Estimates for ideal, clean interfaces

| Compound | Theory | Remark | Work of separation [J m⁻²] |
|---|---|---|---|
| NbO(100) (Pm3̄m) grown on MgO(100) (Fm3̄m) | estimated r²SCAN+rVV10 | this method failed a lab check: work of separation | 2.3 |
| P63/mmc Ti2InN(0001) on P4/nmm LaOF(101) | estimated r²SCAN+rVV10 | this method failed a lab check: work of separation | 1.6 |
| Pb(100) (Fm3̄m) grown on TeO₂(100) (P4₁2₁2) | estimated r²SCAN+rVV10 | this method failed a lab check: work of separation | 0.4 |
| Im-3m Li(110) on Pmmn Cu3Al(001) | estimated r²SCAN+rVV10 | - | 2 |
| LaTe(100) (Fm3̄m) grown on BaSnO₃(100) (Pm3̄m) | estimated r²SCAN+rVV10 | this method failed a lab check: work of separation | 2.4 |
| V₂AlC(101̄0) (P6₃/mmc) grown on Ag₃AsS₃(112̄0) (R3c) | estimated r²SCAN+rVV10 | this method failed a lab check: work of separation | 1.4 |
| KCl(110) (Fm3̄m) grown on YCrO₃(001) (Pnma) | estimated r²SCAN+rVV10 | - | 0.6 |
| WC(101̄1) (P6̄m2) grown on KSmS₂(0001) (R3̄m) | estimated r²SCAN+rVV10 | this method failed a lab check: work of separation | 0.4 |
| R-3m RbTmS2(10-14) on Fm-3m Li3Sb(111) | estimated r²SCAN+rVV10 | - | 0.8 |
| V(110) (Im3̄m) grown on La₂O₂Te(103) (I4/mmm) | estimated r²SCAN+rVV10 | this method failed a lab check: work of separation | 1.9 |
| LaGa₂(101̄1) (P6/mmm) grown on AlO₂H(100) (Pnma) | estimated r²SCAN+rVV10 | this method failed a lab check: work of separation | 0.5 |
| Zr₃AlN(001) (Cmcm) grown on TiCoSb(110) (F4̄3m) | estimated r²SCAN+rVV10 | this method failed a lab check: work of separation | 3 |
| Be(0001) (P6₃/mmc) grown on Pt₃Ge₂(100) (Pnma) | estimated r²SCAN+rVV10 | - | 3.5 |
| Al₄C₃(0001) (R3̄m) grown on K₂Te(110) (Fm3̄m) | estimated r²SCAN+rVV10 | - | 0.4 |
| I4/mcm CoSn2(110) on P6/mmm ThIr5(0001) | estimated r²SCAN+rVV10 | - | 4.3 |
| CaAgAs(101̄0) (P6̄2m) grown on ZrO₂(100) (P4₂/nmc) | estimated r²SCAN+rVV10 | - | 1.3 |
| Ir(111) (Fm3̄m) grown on GdNbO₄(010) (C2/c) | estimated r²SCAN+rVV10 | this method failed a lab check: work of separation | 1 |
| CsF(100) (Fm3̄m) grown on ThOSe(001) (P4/nmm) | estimated r²SCAN+rVV10 | - | 0.3 |
| NdTe(100) (Fm3̄m) grown on TiSi(210) (Pnma) | estimated r²SCAN+rVV10 | - | 1.3 |
| Ba₃P₂O₈(0001) (R3̄m) grown on MnF₂(101) (P4₂/mnm) | estimated r²SCAN+rVV10 | - | 0.4 |
| MgPSe₃(0001) (R3̄) grown on NiBr₂(0001) (R3̄m) | estimated r²SCAN+rVV10 | - | 0.3 |
| F-43m AlAs(110) on P63/mmc InGaO3(0001) | estimated r²SCAN+rVV10 | - | 1.9 |
| F-43m BAs(110) on P-3m1 MgBr2(0001) | estimated r²SCAN+rVV10 | - | 0.2 |
| KLaTe₂(0001) (R3̄m) grown on Rb₂Se(111) (Fm3̄m) | estimated r²SCAN+rVV10 | - | 0.4 |